Estimated by a model fitted to DFT

Within ML-estimated r²SCAN+rVV10, tetragonal Mo$_5$Ge$_3$(101)/β-Co(100) is found to have a work of separation per unit area of 4.11 J m-2.

Au(111) on a HfC(110) substrate was studied in ML-estimated r²SCAN+rVV10 (remark: this method has passed no lab check, and failed one on pairs that react), where its interface separation energy equals 3.36 J m-2.

F-43m AlSb(110) on F-43m CdS(110) was studied in ML-estimated r²SCAN+rVV10, where its work of separation per unit area equals 1.43 J m-2.

Within ML-estimated r²SCAN+rVV10, orthorhombic V$_2$B$_3$(010)/wurtz-stannite Cu$_2$MgSiSe$_4$(110) (remark: this method failed a lab check: work of separation) is found to have a work of separation per unit area of 1.9 J m-2.

Re(0001) on a NiSi$_2$(110) substrate was studied in ML-estimated r²SCAN+rVV10 (remark: this method has passed no lab check, and failed one on pairs that react), where its interface separation energy equals 4.15 J m-2.

P63/mcm Nb5N6(0001) on Fm-3m NiSi2(111) was studied in ML-estimated r²SCAN+rVV10, where its work of separation per unit area equals 2.27 J m-2.

hexagonal PdTe(10$\bar{1}$0)/cubic ZrC(100) was studied in ML-estimated r²SCAN+rVV10, where its work of separation per unit area equals 1.25 J m-2.

Within ML-estimated r²SCAN+rVV10, tetragonal Bi$_2$O$_2$Te(101)/tetragonal SrAu$_2$O$_4$(110) is found to have a work of separation per unit area of 1.68 J m-2.

P63/mmc NiSb(10-11) on Pa-3 PdAs2(100) was studied in ML-estimated r²SCAN+rVV10, where its work of separation per unit area equals 1.97 J m-2.

Within ML-estimated r²SCAN+rVV10, Fm-3m LiH(100) on Fm-3m K2Te(110) is found to have a work of separation per unit area of 0.28 J m-2.

hexagonal MoC(10$\bar{1}$0)/monoclinic ZrO$_2$(111) was studied in ML-estimated r²SCAN+rVV10 (remark: this method failed a lab check: work of separation), where its work of separation per unit area equals 1.07 J m-2.

tetragonal Pt$_2$Si(101)/C11b TaNi$_2$(001) was studied in ML-estimated r²SCAN+rVV10, where its work of separation per unit area equals 3.69 J m-2.

Within ML-estimated r²SCAN+rVV10, Im-3m Li(110) on R-3m MoB2(10-11) is found to have a work of separation per unit area of 3.21 J m-2.

hexagonal Tm(10$\bar{1}$0)/B1 ThSe(100) was studied in ML-estimated r²SCAN+rVV10, where its work of separation per unit area equals 1.6 J m-2.

hexagonal Ta$_5$N$_6$(0001)/cubic MgAu(111) was studied in ML-estimated r²SCAN+rVV10, where its work of separation per unit area equals 2.08 J m-2.

D03 Fe$_3$Si(110)/antiferroelectric PbZrO$_3$(001) was studied in ML-estimated r²SCAN+rVV10 (remark: this method failed a lab check: work of separation), where its work of separation per unit area equals 1.81 J m-2.

bct In(110)/hexagonal K$_3$Bi(0001) was studied in ML-estimated r²SCAN+rVV10 (remark: this method failed a lab check: work of separation), where its work of separation per unit area equals 0.76 J m-2.

Within ML-estimated r²SCAN+rVV10, cubic ScPt$_3$(111)/trigonal GaPO$_4$(0001) (remark: this method failed a lab check: work of separation) is found to have a work of separation per unit area of 2.25 J m-2.

trigonal Mg$_3$Sb$_2$(0001)/rhombohedral SrNiF$_6$(11$\bar{2}$0) was studied in ML-estimated r²SCAN+rVV10, where its work of separation per unit area equals 3.96 J m-2.

Within ML-estimated r²SCAN+rVV10, monoclinic Nb$_2$Se(001)/orthorhombic Y$_4$C$_5$(110) is found to have a work of separation per unit area of 1.53 J m-2.

Within ML-estimated r²SCAN+rVV10, tetragonal Hf$_3$Ge$_2$(100)/rhombohedral ZnCO$_3$(10$\bar{1}$4) (remark: this method failed a lab check: work of separation) is found to have a work of separation per unit area of 1.47 J m-2.

Within ML-estimated r²SCAN+rVV10, P4/mbm Mo3B2(110) on R-3m CsICl2(10-11) (remark: this method failed a lab check: work of separation) is found to have a work of separation per unit area of 2.51 J m-2.

Within ML-estimated r²SCAN+rVV10, α-Co$_2$Si(100)/orthorhombic Mo$_2$C(101) is found to have a work of separation per unit area of 5.25 J m-2.

R-3m CuAlO2(01-12) on F-43m GaAs(100) was studied in ML-estimated r²SCAN+rVV10, where its work of separation per unit area equals 0.76 J m-2.

ζ-Fe2N-type W$_2$C(010)/tetragonal MoO$_2$(100) was studied in ML-estimated r²SCAN+rVV10, where its work of separation per unit area equals 3.49 J m-2.

β-Co(110)/L12-ordered CuAu$_3$(111) was studied in ML-estimated r²SCAN+rVV10, where its work of separation per unit area equals 3.33 J m-2.

Within ML-estimated r²SCAN+rVV10, NaCl-type KI(100)/tetragonal Ga$_2$AsP(001) [zincblende (100)] is found to have a work of separation per unit area of 0.28 J m-2.

Within ML-estimated r²SCAN+rVV10, rhombohedral PdCoO$_2$(01$\bar{1}$2)/orthorhombic Mg$_2$SiO$_4$(100) (remark: this method failed a lab check: work of separation) is found to have a work of separation per unit area of 1.24 J m-2.

cubic YbHg(110)/cubic Rb$_2$O(100) was studied in ML-estimated r²SCAN+rVV10 (remark: this method failed a lab check: work of separation), where its work of separation per unit area equals 0.42 J m-2.

Within ML-estimated r²SCAN+rVV10, Fm-3m LuS(100) on Im-3m Ta(110) is found to have a work of separation per unit area of 2.49 J m-2.

cubic Ir(111)/cubic Si(110) was studied in ML-estimated r²SCAN+rVV10 (remark: this method failed a lab check: work of separation), where its work of separation per unit area equals 4.59 J m-2.

hexagonal Re(0001)/rhombohedral TlErS$_2$(0001) was studied in ML-estimated r²SCAN+rVV10 (remark: this method failed a lab check: work of separation), where its work of separation per unit area equals 0.78 J m-2.